Surrogate-model predictions for materials that may not exist

## Ba3S2Te(010) surface (Cc, no. 9), from the bulk band edges
ML-r2SCAN meta-GGA results
electron affinity (EA): 2.10 eV

## Co2V9 (C2/m, no. 12)
ML-r2SCAN meta-GGA results
stiffness coefficient c11: 301 GPa

## O4SiSr2 (Imma, no. 74)
ML-r2SCAN + spin-orbit coupling results
magnitude of the valence-band spin splitting: 0.00 meV

## AsIr3La (P4/nmm, no. 129)
ML-r2SCAN meta-GGA results
R at the reflectance dip: 49.1 %